Machine-learning estimates, not calculations

surrogate r2SCAN+rVV10 run on rhombohedral B13C2 (0001)/Cu3Au-type NbIr3 (111) finished: work of separation = 5.8 J m⁻²
surrogate r2SCAN+rVV10 run on cubic Nb3Ge (111)/delafossite PtCoO2 (0001) finished: work of separation = 5.96 J m⁻²
surrogate r2SCAN+rVV10 run on hexagonal Be (0001)/trigonal GaPO4 (0001) (remark: this method failed a lab check: work of separation) finished: work of separation = 1.81 J m⁻²
surrogate r2SCAN+rVV10 run on R-3m NaTmS2(10-14) on I-42d ZnSnP2(110) finished: work of separation = 0.69 J m⁻²
surrogate r2SCAN+rVV10 run on tetragonal SrMoO4 (112)/rhombohedral TlErS2 (0001) finished: work of separation = 0.26 J m⁻²
surrogate r2SCAN+rVV10 run on cubic CoSi2 (110)/NaCl-type TbAs (100) finished: work of separation = 1.64 J m⁻²
surrogate r2SCAN+rVV10 run on hexagonal AuSn (10-11)/trigonal Zr5Te6 (11-20) finished: work of separation = 1.45 J m⁻²
surrogate r2SCAN+rVV10 run on L12 NbRh3 (111)/tetragonal LaCuOS (001) (remark: this method failed a lab check: work of separation) finished: work of separation = 2.13 J m⁻²